According to ML-r²SCAN+rVV10, Bi(0001) on shcherbinaite-type V₂O₅(001) (remark: this method failed a lab check) has an ideal work of separation of 0.49 J m-2.